Surrogate-model predictions for possibly hypothetical materials.

- ordered Al$_{0.375}$In$_{0.5}$Ga$_{0.125}$N (I-42d): ML-DFT (r2SCAN) orientation-averaged linear expansion coefficient α(300 K) 4 ×10⁻⁶ K⁻¹
- a-Si$_{0.61}$Ca$_{0.2}$Na$_{0.11}$Lu$_{0.08}$O$_{1.595}$: ML-r2SCAN+rVV10 (remark: a learned potential made the glass) Young's modulus (Y) 67 GPa